Calculated results with some random noise added

approximate HSE06 gives a complex of a C dopant on an O site and a Ti dopant on a Hf site in monoclinic HfO2 (space group P21/c, No. 14) a pairing energy (isolated defects minus complex) for C_{O}^•••• + Ti_{Hf}^× → (C_{O}-Ti_{Hf})^•••• of 0.92 eV.